| crystal | symmetry | system | method | remark | result |
|---|---|---|---|---|---|
| MoSe2(0001)/CaTe(100) heterojunction | - | - | ML-r2SCAN+rVV10 with HSE06 band edges | - | VBO (MoSe2 relative to CaTe) -0.58 eV |
| bilayer Pb3As2Te6 | - | - | ML-r2SCAN+rVV10 | this method failed a lab check | interfacial work of separation 0.349 J/m² |
| Ba2TiSiP4 | C2/c | Se on P's site | ML-hybrid DFT (HSE06) | further charges may be stable | donor level (+/0) above Ev 1.29 eV |
| amorphous B0.7Ca0.3O1.35 on Si | - | - | ML-r2SCAN with hybrid band edges | a learned potential made the glass; this method failed a lab check | ΔEc (barrier for electrons) 2.57 eV |